Values estimated by a neural network:

With ML-r²SCAN, we obtain for Y2ZnAs (space group Amm2) a dip reflectance of 32.1 %.
Calculations on orthorhombic WAl2Ba6 (space group Immm) with ML-r²SCAN yield a dip reflectance of 43.4 %.
Calculations on orthorhombic Zr5Si2Bi2 (space group Cmce) with ML-r²SCAN yield a dip reflectance of 41.0 %.
Calculations on tetragonal Ga3Co4ZrBa2 (space group P-4m2) with ML-r²SCAN yield a dip reflectance of 46.2 %.
With ML-r²SCAN, we obtain for tetragonal Ni2ZrSr (space group P4/mmm) a dip reflectance of 40.7 %.
Calculations on ScCaAu5Si2 (space group P4/mmm) with ML-r²SCAN yield a dip reflectance of 47.9 %.
With ML-r²SCAN, we obtain for orthorhombic La4NNi3 (space group Cmmm) a dip reflectance of 48.4 %.
Calculations on monoclinic titanium monotelluride (space group P21/m) with ML-r2SCAN+rVV10 yield a dip reflectance of 35.6 %.
Calculations on HfMgTiNbRh4 (space group P-4m2) with ML-r²SCAN yield a dip reflectance of 44.4 %.
With ML-r²SCAN, we obtain for Y2AgAu4Al3 (space group P-4m2) a dip reflectance of 33.3 %.
With ML-r²SCAN, we obtain for orthorhombic AlPt3Sr2 (space group Fmmm) a dip reflectance of 42.8 %.
Calculations on Sr3Ni2Re2P4 (space group P-3m1) with ML-r²SCAN yield a dip reflectance of 34.7 %.
Calculations on tetragonal Cu2SnBaGe (space group I4mm) with ML-r²SCAN yield a dip reflectance of 38.5 %.
Calculations on trigonal Ni2YLaAs2 (space group P-3m1) with ML-r²SCAN yield a dip reflectance of 32.1 %.
Calculations on monoclinic CaRbSb4 (space group Pm) with ML-r2SCAN+rVV10 yield a dip reflectance of 39.0 %.
Calculations on orthorhombic InZnAs2 (space group Cmmm) with ML-r²SCAN yield a dip reflectance of 30.3 %.
With ML-r2SCAN+rVV10, we obtain for orthorhombic AlBa3S2 (space group Immm) a dip reflectance of 17.4 %.
Calculations on Zr3Rh2Au3 (space group P-62m) with ML-r²SCAN yield a dip reflectance of 45.0 %.
With ML-r²SCAN, we obtain for rhombohedral Pt9IrCr2LaCa3 (space group R3m) a dip reflectance of 53.6 %.
With ML-r²SCAN, we obtain for orthorhombic W21Co4In3AlZr3Ca2 (space group Cmm2) a dip reflectance of 51.2 %.
With ML-r²SCAN, we obtain for Mo2NbAu (space group P4/mmm) a dip reflectance of 56.9 %.
Calculations on tetragonal Al2Ga2Ba (space group I4/mmm) with ML-r²SCAN yield a dip reflectance of 55.6 %.
With ML-r²SCAN, we obtain for tetragonal Al2Pd9Mg (space group P4/mmm) a dip reflectance of 57.0 %.
With ML-r²SCAN, we obtain for orthorhombic ScCa2Ge2Si (space group Fmmm) a dip reflectance of 38.2 %.
With ML-r²SCAN, we obtain for tetragonal GaPd2BaSi (space group I4mm) a dip reflectance of 33.7 %.
With ML-r²SCAN, we obtain for tetragonal GaMoTi2 (space group P4/mmm) a dip reflectance of 51.8 %.
Calculations on trigonal Rh2GaZn6YCa (space group P-3m1) with ML-r²SCAN yield a dip reflectance of 48.0 %.
Calculations on cubic LaYZn2B4Pt4 (space group F-43m) with ML-r²SCAN yield a dip reflectance of 40.2 %.
With ML-r²SCAN, we obtain for cubic Cu2TiZr (space group Fm-3m) a dip reflectance of 34.8 %.
With ML-r²SCAN, we obtain for cubic Ga4MnSc (space group F-43m) a dip reflectance of 54.1 %.
With ML-r²SCAN, we obtain for tetragonal Sc3BC3 (space group I4/mmm) a dip reflectance of 30.7 %.
With ML-r²SCAN, we obtain for tetragonal Sn3Ga6Nb3Ti6Ca4 (space group P4/mmm) a dip reflectance of 45.3 %.